Properties predicted by machine learning for materials that may not exist (not first-principles results):

With ML-r²SCAN, we obtain for triclinic Sr₅Ni₂La₅ (space group P1) a bulk modulus K of 18.8 GPa.
With ML-r2SCAN+rVV10, we obtain for the cubic CaF₂(110)/orthorhombic ZrGe₂(010) interface (remark: this method failed a lab check) a work of separation of 1.10 J m-2.
With ML-r²SCAN, we obtain for the (100) surface of SrAg2Si2 (space group P4/nmm) a surface energy γ of 0.85 J m-2.
With ML-r2SCAN with HSE06 band edges, we obtain for N on O's site in Ag2SO3 (space group P21/c) (in the growth that favours it most) (remark: further charges may be stable) a formation energy ΔE_f with the Fermi level at the center of the bandgap of 2.48 eV.
With ML-r²SCAN, we obtain for InAg deposited on a-Al₂O₃ (remark: a learned potential made the glass) an unrelaxed W_ad of 0.42 J m-2.
Calculations on monoclinic CsTlMo₂O₈ (space group P2₁/m) with ML-r2SCAN, quasi-harmonic to first order yield an α_V/3 at 300 K (r2SCAN) of 17.0 10⁻⁶/K.
With ML-HSE06 + SOC, we obtain for In₀.₅Al₀.₁₂₅Ga₀.₃₇₅As/ZnSe on GaAs(001) (remark: this method failed a lab check) a conduction band offset of ZnSe with respect to In₀.₅Al₀.₁₂₅Ga₀.₃₇₅As of 0.38 eV.
Calculations on a (110) slab of tetragonal SZn (space group P4/nmm) with ML-r²SCAN yield a surface energy γ of 0.34 J m-2.
With ML-r2SCAN+rVV10, we obtain for the hexagonal AlTi₄N₃(0001)/hexagonal MoTe₂(0001) interface (remark: this method failed a lab check) a work of separation of 1.80 J m-2.
With ML-r2SCAN+rVV10, we obtain for a (20-1) slab of triclinic NaAsWO₂F₈ (space group P-1) a surface energy γ of 0.18 J m-2.
With ML-r2SCAN with HSE06 band edges, we obtain for a calcium monovacancy (V_{Ca}) in monoclinic Ca₈Mg₄Ti₃N₁₂ (space group P2/c) (growth conditions giving the lowest defect formation energy) (remark: further charges may be stable) a formation energy ΔE_f with the Fermi level at the center of the bandgap of 2.32 eV.
With ML-r2SCAN+rVV10 with HSE06 band edges, we obtain for ML α-In₂Se₃ (octahedral In down) in contact with Y(0001) (remark: this method failed a lab check) an n-type barrier height of 0.05 eV.